{"formula": "GaAs(100)/TiSb₂ interface", "xc": "ML-r2SCAN meta-GGA", "specific interface energy γi [J m⁻²]": 0.86}